Neural-network predictions for materials that may not exist

CdAuBr$_{2}$ (R$\bar{3}$m) by ML-HSEsol → ε$_{∞}$ 4.07
CdGa2Te4 (I-4), Si on Te's site by an ML model of the study of a defect (r²SCAN+rVV10, against HSE06's band edges) (remark: further charges may be stable) → formation energy of the defect with the Fermi level at mid-gap, under growth conditions that favour it 2.14 eV
Cs3Na2SnP3 (Cmce), interstitial Na by ML-r²SCAN+rVV10 with HSE06 band edges (remark: further charges may be stable) → (−/0) acceptor level above the valence band 1.87 eV
crystalline vanadium nitride gate electrode on amorphous alumina by ML-r²SCAN (remark: a learned potential made the glass) → unrelaxed work of separation 1.32 J/m²
KCa2AgC3O9 (R3m) by ML-r²SCAN → compression modulus 68 GPa
ThP2O7 (Pa-3), F on O's site by an ML model of the study of a defect (r²SCAN+rVV10, against HSE06's band edges, with one trapped carrier's self-interaction removed) (remark: further charges may be stable) → formation energy of the defect with the Fermi level at mid-gap, under growth conditions that favour it 0.94 eV
amorphous 83.7SiO$_{2}$-10.5Al$_{2}$O$_{3}$-5.8B$_{2}$O$_{3}$ (mol%) by ML-r²SCAN with HSE06's shift (remark: a learned potential made the glass; this method failed a lab check) → estimated E$_{g}$ (Tauc) 7.19 eV
ScRh$_{3}$B$_{2}$ (P6/mmm), (10$\bar{1}$0) surface by ML-r²SCAN → surface energy σ 2.15 J/m²
PbSnO3/KTaO3 on BaSnO3(001) by an ML model of a dielectric-dependent hybrid with spin–orbit coupling (remark: this method failed a lab check) → valence band offset of PbSnO$_{3}$ with respect to KTaO$_{3}$ 0.34 eV
FrPrSe2 (R-3m) by ML-r²SCAN → Tr(κ$_{L}$)/3 of the isotopically pure material at room temperature (BTE, r2SCAN functional) 2.14 W/m-K
Bi$_{12}$GeO$_{20}$ (I23), substitutional F impurity at the O site (F$_\text{O}$), at the chemical potential limit most favorable to the defect by ML-r²SCAN with HSE06 band edges (remark: further charges may be stable) → defect formation energy E^f for a mid-gap Fermi level -0.18 eV
BaAu$_{4}$Mg$_{2}$ (I4/mmm) by ML-r²SCAN → E$_{f}$ -0.62 eV per atom
β-gallia-structured gallium oxide (010) with an iridium(111) overlayer by ML-r²SCAN+rVV10 with HSE06 band edges → n-type Schottky barrier height 1.39 eV
InS (Pnnm), F on S's site, in the growth that favours it most by ML-r²SCAN with HSE06 band edges (remark: further charges may be stable) → defect formation energy E^f for a mid-gap Fermi level 0.49 eV
BaMn(TaO4)2 (C2/m), (101) surface by ML-r²SCAN+U → surface energy σ 0.86 J/m²
Co$_{2}$Te$_{4}$O$_{11}$ (P2$_{1}$/c) by ML-r²SCAN+U → m$_{h}$* 5.5 m_0
MgCd$_{24}$Zn$_{5}$Se$_{30}$ (C2) by ML-HSEsol → estimated electronic band gap 1.63 eV
Zr$_{4}$Fe$_{2}$In$_{4}$Sn (P2/m), (001) surface by ML-r²SCAN → E$_{vac}$ − E$_{F}$ 4.30 eV
silver chloride (100) (Fm$\bar{3}$m)/zinc oxide (11$\bar{2}$0) (P6$_{3}$mc) interface by ML-r²SCAN+rVV10 (remark: this method failed a lab check) → work of separation 1.06 J/m²
amorphous SiO$_{2}$/HfO$_{2}$ with a mixed-oxide dipole layer (75% Po, 25% Te) by ML-r²SCAN (remark: a learned potential made the glass; this method failed a lab check; the HfO2 is largely crystalline) → threshold voltage shift -0.891 V
CaTi on amorphous Al2O3 by ML-r²SCAN (remark: a learned potential made the glass; this method failed a lab check) → EWF 3.27 eV
Ba$_{5}$Hf$_{3}$S$_{10}$I$_{2}$O$_{6}$ (P1), ($\bar{1}$11) surface, from the bulk band edges by ML-HSE06 → ionization potential (IP) 5.40 eV
amorphous B70Si21Ti9 oxide by ML-r²SCAN with HSE06's shift (remark: a learned potential made the glass; this method failed a lab check) → estimated E$_{g}$ (Tauc) 5.21 eV
Ca$_{2}$Mg$_{2}$ZnSe$_{5}$ (I$\bar{4}$m2) by ML-r²SCAN+rVV10 (remark: without LO-TO splitting) → maximum zone-center phonon frequency (no LO-TO splitting) 327 cm^-1